Machine-learning estimates, not calculations

Calculations on a film of high-temperature BaGeO3 (001) on α-NaFeO2-type KBiS2 (11-20) with ML-predicted r²SCAN+rVV10 yield an ideal work of separation of 0.45 J/m^2.